Estimates, from a fitted model

# ML-estimated highest zone-center phonon frequency [cm^-1]; ML-estimated hardness [gigapascals]
Al2BiAs2P: 410, 3.6
ordered Sn0.5Ge0.5S2 (I-4, #82): 410, 2.3
K4LiCoHgAs3: 400, 1.9
Hf5Sb3: 220, 4.7
selenium monoxide: 680, 1.6
CoPb5CO9: 1200, 2.4
K2NaMn(CN)6: 2100, 1.9
Al0.2As3Ca3In0.8: 310, 3.5